Estimates from a network trained on simulations for real and hypothetical materials (not simulated directly):

When Zr₀.₆Hf₀.₄O₁.₄₅N₀.₃₆ in contact with GaN is calculated with ML-r2SCAN with hybrid band edges (remark: a learned potential made the glass; this method failed a lab check), the electron barrier is 0.95 eV.

We ran ML-r2SCAN with hybrid band edges on Nb₀.₉Zr₀.₁O₂.₄₅ in contact with GaN (remark: a learned potential made the glass; this method failed a lab check) and found that its electron barrier is 0.80 eV.

When Ba₀.₇Hf₀.₃O₁.₃ in contact with 4H-SiC is calculated with ML-r2SCAN with hybrid band edges (remark: a learned potential made the glass; this method failed a lab check), the electron barrier is -0.02 eV.

We ran ML-r2SCAN with hybrid band edges on Nb₀.₇La₀.₃O₂.₂ in contact with Si (remark: a learned potential made the glass; this method failed a lab check) and found that its electron barrier is 0.61 eV.

We ran ML-r2SCAN with hybrid band edges on Al₀.₆Zr₀.₄O₁.₄₆N₀.₁₆ in contact with GaN (remark: a learned potential made the glass; this method failed a lab check) and found that its electron barrier is 1.79 eV.

When Zn₀.₉Ta₀.₁O₁.₁₅ in contact with GaN is calculated with ML-r2SCAN with hybrid band edges (remark: a learned potential made the glass; this method failed a lab check), the electron barrier is -0.27 eV.

We ran ML-r2SCAN with hybrid band edges on Ti₀.₅P₀.₅O₁.₀₇N₀.₄₆ in contact with Ge (remark: a learned potential made the glass; this method failed a lab check) and found that its electron barrier is 1.68 eV.

When Si₀.₇Hf₀.₃O₁.₇₁N₀.₁₉ in contact with GaN is calculated with ML-r2SCAN with hybrid band edges (remark: a learned potential made the glass; this method failed a lab check), the electron barrier is 3.19 eV.

We ran ML-r2SCAN with hybrid band edges on amorphous Nb0.8Hf0.2O2.4 on 4H-SiC (remark: a learned potential made the glass; this method failed a lab check) and found that its electron barrier is -0.13 eV.

When amorphous GaYO3 on 3C-SiC is calculated with ML-r2SCAN with hybrid band edges (remark: a learned potential made the glass; this method failed a lab check), the electron barrier is 1.68 eV.

We ran ML-r2SCAN with hybrid band edges on Mg₀.₈Ta₀.₂O₁.₄₆Ca₀.₁₆ in contact with GaN (remark: a learned potential made the glass; this method failed a lab check) and found that its electron barrier is 1.45 eV.

When Y₀.₉La₀.₁O₁.₅ in contact with 4H-SiC is calculated with ML-r2SCAN with hybrid band edges (remark: a learned potential made the glass; this method failed a lab check), the electron barrier is -0.14 eV.